Properties predicted by machine learning for known or invented materials (not simulated directly)

At the ML-G0W0 with spin-orbit coupling level, silver vanadium oxide (Ag<sub>2</sub>V<sub>4</sub>O<sub>11</sub>) (space group C2/m) shows a predicted energy gap of 1.77 eV. At the ML-HSE06 level, Sm<sub>3</sub>SbO<sub>3</sub> (space group C2/m) (remark: 4f levels left out) shows a predicted energy gap of 1.11 eV.